Estimates, from a fitted model

Columns: ML-estimated average atomic volume [Å³ per atom]; ML-estimated enthalpy of formation [eV/atom]
C4H6ClO6Ho: 10.9, -1.2
YMgNi4 (F-43m): 14.4, -0.38
ZrV2FeSb2: 17.7, -0.44
BiMoO4Cl: 17.1, -1.7
VH5SSe2O7: 11.2, -1.2
ZnMg3H6Cl2O6 (R-3m): 10.9, -1.8
B0.8Bi0.2H5C6O2F2: 10.8, -0.67
CuVS2: 15.6, -0.8
Ti5AuP2: 15.4, -0.9
Sb2S: 27, -0.18
ZrMn8Fe2Sn10Ir: 17.7, -0.18
SrMnF4: 14.8, -3.6
P3As2: 21, -0.03
H24PtN8F2: 8.4, -0.44
NbNiSn: 17.2, -0.29
Sr9Mg4Sb9 (Pbam): 33, -1.0
ZnRb6Re6Se16: 28, -0.72
BaCl3 (P-1): 27, -2.2
Sn2SbBr3O2: 26, -1.1
SrSeSi2O8: 13.2, -2.5
ZnPH5CSO3: 11.3, -1.0
K3LiSe2O8: 15.8, -1.6
CaB12Os4 (Im-3): 9.5, -0.34
C0.9B0.1: 6.6, 0.06
KGdBr4: 34, -2.1
Mg2Ru12As7: 14.7, -0.30
NbTe4Br4O: 31, -0.73
NaGe1.5C4.5Br4O2: 24, -0.52
LiMnH2CSeO6: 11.1, -1.5
NaMnNiO4: 11.1, -1.7
SmMn4Cu3O12: 9.7, -1.8
Ca8Er16Pt4Pb17O57 (I4/m): 14.9, -2.5